Learned estimates of DFT results for real and hypothetical materials.

With ML-r2SCAN meta-GGA, we obtain for ScNi4Rh in F-43m, no. 216 a R at λ = 633 nm of 63.1 %. Calculations on YPt9Au2 in Pmmn, no. 59 with ML-r2SCAN meta-GGA yield a R at λ = 633 nm of 68.1 %. With ML-r2SCAN meta-GGA, we obtain for Gd2YAg24 in P212121, no. 19 a R at λ = 633 nm of 75.7 %. With ML-r2SCAN meta-GGA, we obtain for VW2Mo2 in R-3m, no. 166 a R at λ = 633 nm of 58.4 %. Calculations on Ca3Pt2Zn4 in P-43m with ML-r2SCAN meta-GGA yield a R at λ = 633 nm of 63.6 %. Calculations on Ca5NiZn4 in P4/mmm, no. 123 with ML-r2SCAN meta-GGA yield a R at λ = 633 nm of 58.4 %. With ML-r2SCAN meta-GGA, we obtain for Mn13V12Cd6Ge2C9 in P-3m1, no. 164 a R at λ = 633 nm of 54.1 %. With ML-r2SCAN meta-GGA, we obtain for Mg2Sc2Co3 in R-3m, no. 166 a R at λ = 633 nm of 56.3 %. Calculations on Al3V4Rh in P4/mmm, no. 123 with ML-r2SCAN meta-GGA yield a R at λ = 633 nm of 55.7 %. With ML-r2SCAN meta-GGA, we obtain for Ca2Ag2Mo3As4Pd in P-31m, no. 162 a R at λ = 633 nm of 45.0 %. Calculations on Rh2CoGa in P4/mmm with ML-r2SCAN meta-GGA yield a R at λ = 633 nm of 55.4 %. With ML-r²SCAN+rVV10, we obtain for PrSc5Sb6 in C2/m, no. 12 a R at λ = 633 nm of 43.4 %.